Approximate values from a learned model for known or invented materials

## Li2HgPuCl8 (P2/m), temp. 300 K
ML-r2SCAN+rVV10 results
lattice thermal conductivity (k_L): 0.87 W/(m·K)

## Zn2Hg3Pt3F22 (P-31c), temp. 300 K
ML-DFT-r2SCAN results
lattice thermal conductivity (k_L): 1.24 W/(m·K)

## Y3BO3N2 (Pbcm), temp. 300 K
ML-DFT-r2SCAN results
lattice thermal conductivity (k_L): 5.5 W/(m·K)

## Ni2YbNbO6 (P21/c), temp. 300 K
ML-DFT-r2SCAN results
lattice thermal conductivity (k_L): 4.1 W/(m·K)